At the ML-r²SCAN level, Ge2B2O7 in C2 shows a mean electron effective mass of 0.59 m_e. At the ML-r2SCAN+rVV10 level, Cd₆Ag₃Sb₃Se₁₁ in C2 shows a mean electron effective mass of 0.37 m_e. At the ML-r²SCAN level, SrTiF₆ in R3̄ shows a mean electron effective mass of 22.8 m_e. At the ML-r²SCAN level, ordered Cs₀.₇₅Rb₀.₂₅Au in Pm3̄m shows a mean electron effective mass of 0.263 m_e. At the ML-r2SCAN+rVV10 level, La₃BiSe₆ in Cmc2₁ shows a mean electron effective mass of 1.05 m_e. At the ML-r2SCAN+U level, CaNiPt₃O₈ in R3̄m shows a mean electron effective mass of 1.96 m_e. According to ML-r²SCAN, Sr(OH)Cl in C2/m has a mean electron effective mass of 0.44 m_e. At the ML-r2SCAN+rVV10 level, Ba2HgAs2 in Cmc21 shows a mean electron effective mass of 0.124 m_e. According to ML-r2SCAN+rVV10, LiHf2Ag7S8 in I-42m has a mean electron effective mass of 0.36 m_e. At the ML-r²SCAN level, Mg₂TiS₄ in P4₁22 shows a mean electron effective mass of 1.45 m_e. At the ML-r2SCAN+rVV10 level, Rb₂CdSnTe₄ in I4̄2m shows a mean electron effective mass of 0.35 m_e. According to ML-r2SCAN+U+rVV10, K₄MgU₃Tl₃Br₁₈ in C2/m has a mean electron effective mass of 7.1 m_e. According to ML-r²SCAN, Cu₆HfO₈ in Fm3̄m has a mean electron effective mass of 1.78 m_e. According to ML-r2SCAN+U, NiFeVO4 in Imma has a mean electron effective mass of 3.6 m_e. At the ML-r²SCAN level, Cs₂Mg₂O₃ in P2₁/c shows a mean electron effective mass of 0.37 m_e. At the ML-HSE06 with spin-orbit coupling where it matters, over all directions level, As₄Br₁₃F₇ in P1 shows a mean electron effective mass of 1.16 m_e.